The following values are all machine-learning estimates of the named functional's results, rather than calculations or measurements. Some random noise has been added.

The surrogate hybrid DFT (HSE06) functional places the binding energy (positive if they attract) (between neutral defects) for cobalt in an interstitial position paired with an arsenic dopant on a silicon site in zinc-blende Si₀.₅Ge₀.₅ (an ordered alloy) at 0.47 eV.
Property: binding energy (positive if they attract) (between neutral defects); system: a pair made of Nb on a lattice site and Fe on a lattice site in diamond cubic elemental silicon; surrogate hybrid DFT (HSE06) value: 2.67 eV.
With exchange and correlation described by surrogate hybrid DFT (HSE06), the binding energy (positive if they attract) (between neutral defects) for the N–Co complex (N_i–Co_Ge) in Ge is 1.64 eV.
Our surrogate hybrid DFT (HSE06) estimate of the pairing energy for neutral pair from neutral constituents (positive if bound) for vanadium in an interstitial position next to a germanium vacancy in Ge (germanium) is 3.1 eV.
In surrogate hybrid DFT (HSE06), the binding energy E$_{b}$ for neutral pair from neutral constituents (> 0 is attractive) associated with Sn on Ge's site next to interstitial Ni in zinc-blende SiGe (F-43m, an ordered alloy) is about 0.21 eV.
With exchange and correlation described by surrogate hybrid DFT (HSE06), the neutral-interstitial binding energy for the Ni interstitial bound to the Zn3V complex in Si is 1.7 eV.
For the binding energy (positive if they attract) (between neutral defects) for S on Ge's site next to interstitial Pt in zinc-blende SiGe (F-43m, an ordered alloy), the surrogate hybrid DFT (HSE06) value is about 1.6 eV.
Entry for the complex formed when an interstitial Zn atom joins the dopant-decorated vacancy AlV in silicon-I: surrogate hybrid DFT (HSE06) interstitial trapping energy (energy before capture minus energy after, neutral charge states throughout) = 4.15 eV.
The surrogate hybrid DFT (HSE06) prediction for the pair binding energy for neutral pair from neutral constituents (positive means attraction) of a carbon–iron defect pair (C_{Si}–Fe_{Si}) in silicon-I is about 0.65 eV.
The surrogate hybrid DFT (HSE06) E_b for neutral pair from neutral constituents (positive means attraction) for the Nb_Ge-O_Ge associate in α-Ge is 2.7 eV.
In surrogate hybrid DFT (HSE06), the trapping energy (energy released when the neutral cluster binds one more neutral interstitial) associated with the vacancy-dopant cluster In2V in diamond-cubic Ge (Fd-3m) after capturing interstitial Ag is about 2.2 eV.
For reference, the surrogate hybrid DFT (HSE06) total association energy (energy released when the vacancy and all dopants come together, all species neutral) for a monovacancy with one P and two In substituted in its first shell in diamond-cubic germanium is 2.94 eV.
When Si containing one Pd atom in an interstitial position attached to a vacant site bordered by two Mg in substitutional positions (remark: all defects neutral) is treated with surrogate hybrid DFT (HSE06), the binding energy of the added interstitial is 2.33 eV.
For Ge containing one Ni atom in an interstitial position attached to the P2V cluster, the capture energy (drop in energy on adding one neutral interstitial to the neutral cluster) expected from surrogate hybrid DFT (HSE06) is 3.6 eV.
Surrogate hybrid DFT (HSE06) puts the binding energy (positive if they attract) (between neutral defects) for the complex formed by Cr substituting for Si and a Ni interstitial defect (Cr(Si)–Ni(i)) in zinc-blende Si0.5Ge0.5 (F-43m, ordered alloy) at 1.6 eV.
We report the surrogate hybrid DFT (HSE06) E_bind for neutral defects (isolated defects minus complex) for a pair made of a Zr dopant on a Si site and an Al dopant on a Ge site in zinc-blende SiGe (F-43m, cubic, compositionally ordered alloy) as about 0.4 eV.
For an arsenic–sulfur defect pair (As_{Si}–S_{i}) in diamond cubic silicon, the surrogate hybrid DFT (HSE06) E_bind for neutral defects (isolated defects minus complex) is about 0.5 eV.
